Machine-learning estimates, not calculations

## 4H-SiC, interstitial H and the Co-on-Si substitution side by side
ML-estimated HSE06 results
binding energy, neutral complex from neutral partners: 2.92 eV

## HfO2 in Pca21, Te interstitial carrying total charge 0, polar orthorhombic
ML-estimated r2SCAN results
migration energy: 1.23 eV

## crystalline InGaZnO4, with Ga and Zn ordered in rows, nearest-neighbor pair of iron replacing a zinc atom and a Be_In substitution
ML-HSE06 results
remark: shallow levels aren't counted
energy of the 0/-1 transition above the valence band top: 2.54 eV

## quartz (SiO2) in P3221, one Sc atom in place of a host Si atom with Sr occupying one Si site as its nearest neighbour
ML-estimated HSE06 results
fixed-charge binding energy for Sc_Si(0) + Sr_Si(0) → Sc_Si–Sr_Si(0): 2.09 eV

## BAs in F-43m, interstitial Mo atoms in charge state +4, zinc-blende
ML-r2SCAN results
migration barrier: 2.69 eV

## Si in Fd-3m, Bi migration by the interstitial mechanism, diamond-cubic, charge +1
estimated r2SCAN results
rate-limiting migration barrier: 1.29 eV

## α-Al2O3, nearest-neighbour pair of substitutional Si on the Al site and As substituting for Al
surrogate HSE06 results
binding energy evaluated at the valence band's top: -0.8 eV

## wurtzite GaN in P63mc, C_Ga-Ni_i pair
ML-HSE06 results
binding energy with pair and constituents neutral: 1.54 eV

## HfZrO4 in Pc, As_Zr-Li_i complex, an ordered alloy
estimated HSE06 results
reaction energy gain for As_Zr(-3) + Li_i(+1) → As_Zr–Li_i(-2): 1.21 eV

## anatase TiO2, Ca on Ti moving with a neighbouring V_Ti carrying total charge -6
surrogate HSE06 results
energy barrier for diffusion (excluding formation): 2.18 eV

## rhombohedral LaAlO3, Ga_La-V_La pair
estimated HSE06 results
remark: shallow levels aren't counted
transition level above valence band (0/-1): 0.59 eV

## beta-Si3N4, Si at a N site paired with a Sn atom occupying a Si site
surrogate HSE06 results
binding energy (positive if they attract) (Si_N(+1) + Sn_Si(0) → Si_N–Sn_Si(+1)): 0.69 eV

## zinc-blende InP, nearest-neighbor pair of tungsten in place of one indium atom and gallium substituting for phosphorus
estimated HSE06 results
binding energy of the +3 complex: 0.95 eV

## HfSiO4 in I41/amd, interstitial P atoms in the +1 charge state, zircon-type
estimated r2SCAN results
migration barrier: 1.08 eV

## zinc-blende GaAs, single Cl atom replacing As as a nearest neighbour of B substituting for Ga
ML-predicted HSE06 results
remark: shallow levels aren't counted
transition level above valence band (+2/0): 0.87 eV

## Ge in Fd-3m, interstitial Hf with charge +2, diamond-cubic
estimated r2SCAN results
long-range migration barrier: 1.41 eV

## bixbyite In2O3, Mo_In substitution beside Al replacing an In atom
estimated HSE06 results
binding energy (positive if they attract) (Al_In(0) + Mo_In(+3) → Al_In–Mo_In(+3)): 0.2 eV

## cubic BN, first-neighbour pair formed by Ni at an interstitial site and F at an interstitial site
ML-estimated HSE06 results
E_B (neutral): 3.49 eV

## zinc-blende ZnSe, complex of cadmium replacing a zinc atom and tantalum replacing a zinc atom
estimated HSE06 results
remark: shallow levels aren't counted
E(0/-1) − E_VBM: 2.38 eV

## β-Ga2O3, nearest-neighbor pair of a Cu interstitial and a Ti_Ga substitution
ML-estimated HSE06 results
complex binding energy with E_F at the conduction band's bottom: 0.26 eV

## ZnTe in F-43m, chlorine atom at an interstitial site beside germanium on the zinc site
estimated HSE06 results
remark: shallow levels aren't counted
thermodynamic +1/-1 level above the valence band: 1.17 eV

## MgO in Fm-3m, complex of a Ga_Mg substitution and a Cu atom at an interstitial site
surrogate HSE06 results
complex binding energy for total charge 0: 1.26 eV

## 2H-AlN, complex of Mg on the Al sublattice and the Sr-on-Al substitution at nearest-neighbour separation
ML-predicted HSE06 results
remark: shallow levels aren't counted
position of the 0/-1 level above the VBM: 1.18 eV

## bulk 2H-WSe2, arsenic replacing a selenium atom next to oxygen replacing a selenium atom
estimated HSE06 results
binding energy of the pair in charge state -1: 0.01 eV

## CaF2, +2 state of interstitial Sn atoms, fluorite-type
ML-estimated r2SCAN results
diffusion barrier: 1.76 eV

## cubic diamond (C), vacant C site directly beside one Co atom in an interstitial position
surrogate HSE06 results
energy lowering upon pairing, v_C(-1) + Co_i(0) → v_C–Co_i(-1): 6.93 eV